Estimated by a model fitted to DFT

theta-Al2O3 (C2/m), complex of C at a site normally held by O and Si substituting for Al at nearest-neighbour separation
functional: ML-estimated HSE06
remark: shallow levels aren't counted
ε(0/-1) measured down from the conduction band edge: 2.06 eV

zinc-blende CdTe, nearest-neighbour configuration of N at an interstitial site and the Se_Te substitutional defect
functional: ML-HSE06
remark: shallow levels aren't counted
transition level above valence band (0/-1): 0.64 eV

α-quartz SiO2, vacancy of O next to interstitial F
functional: ML-predicted HSE06
remark: shallow levels aren't counted
+1/-1 charge-state transition energy above the VBM: 4.61 eV

C-type Sc2O3, Ag_Sc-C_i pair
functional: ML-estimated HSE06
pair binding energy for a Fermi level at the conduction band's bottom: -0.71 eV

zincite (ZnO), complex of substitutional Cu on the Zn sublattice and Nb in place of one Zn atom
functional: ML-estimated HSE06
binding energy (positive if they attract) (between neutral defects): 0.6 eV

monoclinic HfO2, Ta_Hf-W_Hf complex
functional: estimated HSE06
remark: shallow levels aren't counted
distance of the -1/-2 level below the conduction band: 0.35 eV

hexagonal GeO2, complex of Cr at an interstitial site and a single S atom replacing O at nearest-neighbour separation
functional: ML-estimated HSE06
binding energy for all-neutral constituents: 0.46 eV

wurtzite AlN, interstitial nickel beside interstitial chromium
functional: ML-predicted HSE06
E_B (neutral): 0.71 eV

rutile SnO2, P_O-Sb_Sn pair
functional: ML-HSE06
remark: shallow levels aren't counted
transition level below conduction band (+2/+1): 1.35 eV

YF3 (Pnma), S substituting F and migrating via a F vacancy [0], orthorhombic
functional: ML-r2SCAN
long-range migration barrier: 1.19 eV

fluorite CaF2, Si on Ca's site next to Zn on Ca's site
functional: ML-predicted HSE06
remark: shallow levels aren't counted
(-2/-4) level measured from the valence band maximum: 9.11 eV

ZrO2 (P42/nmc), S migration by the vacancy mechanism, tetragonal, on O's site, paired with a vacancy of O, charge +2
functional: estimated HSE06
migration energy: 1.53 eV

anatase TiO2 (I41/amd), C on Ti's site next to interstitial Cl
functional: ML-predicted HSE06
remark: shallow levels aren't counted
distance of the +1/0 level below the conduction band: 1 eV

CuAu-I ordered InGaAs2 (P-4m2), Sb on Ga's site next to interstitial vanadium (V, which isn't a vacancy), an ordered alloy
functional: estimated HSE06 hybrid DFT
remark: shallow levels aren't counted
(3+/2+) level relative to the valence band maximum: 0.32 eV

cubic BN, Hf on B's site next to S on N's site
functional: ML-estimated HSE06
remark: shallow levels aren't counted
+2/+1 level, VBM-referenced: 3.6 eV

beta-Ga2O3 (C2/m), substitutional Ta on the Ga sublattice paired with an extra, interstitial N atom
functional: ML-predicted HSE06
binding energy for E_F pinned at mid-gap: 0.64 eV

β-Si3N4, first-neighbour pair formed by one Te atom in place of a host N atom and Lu occupying one Si site
functional: ML-HSE06
binding energy (positive if they attract) (Lu_Si(0) + Te_N(+2) → Lu_Si–Te_N(+2)): 2.09 eV

HfSiO4 (I41/amd), S_O with a neighbouring V_O in the +1 charge state, zircon-type
functional: surrogate r2SCAN
rate-limiting migration barrier: 3.24 eV

4H-SiC, Ni atom at an interstitial site beside P replacing a C atom
functional: ML-HSE06
binding energy with the Fermi level at the conduction band's bottom: 0.7 eV

c-Si, fluorine at a substitutional site paired with a vanadium interstitial defect
functional: ML-HSE06 hybrid DFT
remark: shallow levels aren't counted
charge-state transition level (1+/0) referenced to the VBM: 0.5 eV

alpha-GaN, Ca_Ga-Cl_N complex
functional: surrogate HSE06
binding energy in the neutral charge state: 3.71 eV

ZrSiO4, Zn_int^+2, zircon-type
functional: surrogate r2SCAN
migration barrier: 0.1 eV

BeO, 0 state of mobile interstitial Pd, wurtzite
functional: ML-predicted r2SCAN
energy barrier for diffusion (excluding formation): 0.66 eV

cubic Y2O3 (Ia-3), V_O-Mn_i complex
functional: ML-estimated HSE06
remark: shallow levels aren't counted
ε(-1/-2) measured down from the conduction band edge: 0.09 eV

zinc-blende GaAs (F-43m), interstitial Be paired with a Co_i interstitial
functional: ML-estimated HSE06
fixed-charge binding energy for Be_i(0) + Co_i(+1) → Be_i–Co_i(+1): 0.42 eV

germanium, Al on Ge's site next to interstitial Co
functional: ML-HSE06
complex binding energy for total charge 0: 0.5 eV

cubic InP (F-43m), nearest-neighbor pair of Ti in place of one In atom and an Al_In substitution
functional: ML-estimated HSE06
remark: shallow levels aren't counted
ε(+1/0) − E_V: 1.01 eV

zinc-blende ZnS, Li-on-Zn substitution next to interstitial Be
functional: estimated HSE06
binding energy (positive if they attract) (between neutral defects): 3.12 eV

rock-salt MgO, nearest-neighbor pair of a Mn_i interstitial and an extra, interstitial Cu atom
functional: surrogate HSE06
remark: shallow levels aren't counted
transition level above valence band (+3/+2): 2.62 eV

InGaZnO4 (P2/m), Ag_Ga-Zn_Ga complex, an ordered alloy
functional: ML-HSE06
charge-conserving binding energy for Ag_Ga(-2) + Zn_Ga(-1) → Ag_Ga–Zn_Ga(-3): -0.78 eV

ZnSe (F-43m), interstitially diffusing Mn, q = +1, zinc-blende
functional: estimated HSE06
migration barrier: 0.51 eV

AlAs (F-43m), Ge migration by the interstitial mechanism, zinc-blende, charge +2
functional: ML-estimated HSE06
migration barrier: 1.44 eV